At the ML-r²SCAN+rVV10 level, Ba2Mn2Sb2O in No. 194 shows an electron effective mass m* of 0.54 m0.
At the ML-r²SCAN+rVV10 level, Cs3NaSr2LaCl11 in No. 15 shows an electron effective mass m* of 26.4 m0.
At the ML-r2SCAN meta-GGA level, LaMg3N3 in No. 13 shows an electron effective mass m* of 0.71 m0.
According to ML-r²SCAN+U, Tl2NaVOF5 in I4mm has an electron effective mass m* of 9.3 m0.
At the ML-r2SCAN meta-GGA level, TlH2VO4 in P-1 shows an electron effective mass m* of 4.3 m0.
According to ML-r²SCAN+rVV10, Rb3KBeBr6 in R-3c has an electron effective mass m* of 0.39 m0.
At the ML-r2SCAN meta-GGA level, Sr2Sn in Fm-3m shows an electron effective mass m* of 0.41 m0.
At the ML-r²SCAN+rVV10 level, C4H8BF4N5 in No. 2 shows an electron effective mass m* of 5.4 m0.
At the ML-r²SCAN+rVV10 level, RbAt in Fm-3m shows an electron effective mass m* of 0.28 m0.
According to ML-r²SCAN+rVV10, Rb2Na2ZnSb2 in No. 166 has an electron effective mass m* of 0.242 m0.
According to ML-r²SCAN+U, Ca2BiVO6 in No. 36 has an electron effective mass m* of 4.0 m0.
According to ML-r²SCAN+rVV10, AuInMoS4 in P-1 has an electron effective mass m* of 0.73 m0.
According to ML-r2SCAN meta-GGA, RbCa2P3O10 in No. 15 has an electron effective mass m* of 0.52 m0.
According to ML-r2SCAN meta-GGA, Am2Zr2O7 in No. 227 has an electron effective mass m* of 6.0 m0.
According to ML-r²SCAN+U, KBaUO4 in No. 107 has an electron effective mass m* of 2.8 m0.
At the ML-r2SCAN meta-GGA level, BaSiNO3 in No. 11 shows an electron effective mass m* of 4.8 m0.